{"formula": "ZrAuIn", "sg": "F-43m", "case": "neutral Au vacancy, Au-rich", "xc": "ML-r2SCAN", "formation enthalpy [eV]": 3.17}